Estimates, from a fitted model

For each compound: ML-estimated heat conductivity [W/(m K)]; ML-estimated enthalpy of formation [eV/atom]; ML-estimated bulk modulus [gigapascals]
Tl2Te4GeBe = 0.64 -0.30 23.9
Ni2Si3O8 = 6.2 -2.5 136
Cu0.1HfSe1.92S0.08 = 2.06 -1.4 47.9
Te4SO4F6 = 0.90 -1.5 23.2
Lu3Ga5O12 = 7.4 -2.9 183
InSiS3 = 1.61 -0.77 36.0
Ru4Si5 = 10.2 -0.56 214
Mg0.48Zn0.52O = 15.9 -2.4 134
AlCd2Sn2P5 = 3.81 -0.30 70
ZrTa2S4 = 3.57 -1.4 116
V0.1Ti0.9S2 = 3.81 -1.4 46.9
Sr4YB3O10 = 1.60 -3.3 79
In2Cu2Bi3 (P21/c) = 13.9 -0.02 50.1
NdCoCrO6 = 3.05 -2.3 111
Al(BrO4)(OH) = 3.02 -1.2 35.1
Ce3Ag0.81SnO1.75S5.25 = 1.08 -2.1 71
ZnAsSe3 = 1.29 -0.36 31.9
Fe2.64PdS0.08Se1.92 = 2.26 -0.31 75
BaH4SO6 = 1.08 -1.8 33.7
Rh2Ge3 = 10.8 -0.47 146
FeCoSb (F-43m) = 18.7 -0.09 125
Fe2GeS4 = 2.12 -0.52 68
BiCaSr = 1.49 -0.9 35.8
ScSe3Y = 1.57 -2.0 62
CuCr0.96Sn1.04S4 = 1.27 -0.65 78
LiY0.4Tm0.6F4 = 3.91 -4.0 82
NaInSi3O8 = 2.45 -2.8 76
La2Sn2S7 = 1.02 -1.4 66
BaCs2SnSe4 = 0.58 -1.4 17.9
BaInAgSe3 = 0.55 -1.1 39.9
Zn3S2Se = 8.0 -1.0 74
Cd3As1.43P0.57 (P42/nmc, tetragonal) = 1.69 -0.17 58